1. triclinic Ce1 F1 Se1 (P-1): ML-r²SCAN+U (remark: without LO-TO splitting) highest zone-center phonon frequency 303 cm-1
2. monoclinic Mo2 Sc1 Ta1 (Cm): ML-DFT-PBEsol predicted band gap 0.00 eV